Estimates from a network trained on simulations for materials that may not exist.

We ran ML-BEEF-vdW, on RPBE's structures on the (110) face of LaPd2Bi2Si (Cmmm, orthorhombic) and found that its adsorption energy of N by BEEF-vdW is -0.2 eV.